Estimates, from a fitted model

For each compound: ML-estimated band gap [eV]; ML-estimated volume per atom [Å³]; ML-estimated Debye temperature [K]; ML-estimated static dielectric constant
RuMnO$_3$: 0.83, 10.63, 460, 18.7
Bi$_{0.9}$S$_3$Sb$_{0.1}$Tl$_3$: 1.54, 27.4, 120, 42.3
Y$_{0.9}$Al$_{0.1}$N: 2.07, 14.18, 550, 47.8
Si$_{0.5}$B$_{0.5}$: 1.36, 11.55, 910, 13.9
RbTaMoO$_6$: 3.25, 15.82, 320, 29.4
CsBaTb$_3$ZnTe$_7$: 1.44, 34.5, 160, 13.5
CaZnTeO: 2.78, 20.9, 260, 12.8
Ba$_{2.97}$Zn$_{0.03}$GaAs$_3$ (space group Pnma): 0.90, 32.0, 210, 17.2
FeSi$_{0.15}$Ge$_{3.85}$P$_4$: 0.92, 17.49, 460, 24.7
Mg0.6Cu0.4O: 1.79, 9.71, 590, 11.1
Cu$_3$P$_{0.33}$Sb$_{0.67}$S$_4$: 1.25, 19.04, 300, 12.2
In$_{0.97}$Al$_{0.03}$FeTe$_3$ (space group P6$_3$/mmc): 0.43, 27.9, 160, 19.5
CsPbBr2.62Cl0.38: 2.42, 38.3, 120, 24.6
Ba(LiTe)$_2$: 2.80, 29.5, 210, 12.2
BaSrSnTe$_4$: 1.09, 37.9, 150, 12.7
CuBrLaTa$_2$O$_7$: 2.16, 14.36, 330, 27.0
CsZn3.75Cd0.25In5Se12: 2.01, 27.7, 190, 10.0
Sr$_2$Ti$_{0.3}$Ge$_{0.7}$O$_3$F$_2$: 4.08, 14.69, 380, 12.4
Cu1.93Zn0.98Si1.03Se1.2S2.8 (space group Pmn21): 2.74, 19.05, 320, 9.0
La3SiAgTe7 (space group P63): 1.35, 31.0, 190, 16.9
YRhO3: 1.83, 11.33, 470, 13.7
Mg$_3$AsN$_{0.75}$C$_{0.25}$: 1.36, 15.36, 520, 20.3
Cd$_3$Nb$_{1.8}$Ta$_{0.2}$O$_8$ (space group Cmce): 3.81, 13.09, 350, 17.0
CuIr2O4: 0.74, 11.13, 300, 11.3
Na3GaSb2 (space group P21/c): 0.87, 28.4, 210, 15.3
ZrSe$_{0.51}$S$_{1.49}$: 1.55, 23.2, 260, 30.8
MnCr2TeO6: 2.29, 11.84, 440, 14.4
NbN2O4: 2.70, 13.76, 290, 11.5
Cd$_{0.38}$Ga$_{0.62}$Sb$_{0.8}$Te$_{0.2}$: 0.69, 29.9, 220, 15.2
PPbAgSe$_4$: 1.77, 25.4, 150, 23.7
Mn$_{0.08}$Co$_{0.92}$BiO$_3$: 1.72, 12.97, 290, 30.1
Y$_{0.99}$Dy$_{0.01}$PO$_4$: 8.53, 11.95, 560, 8.1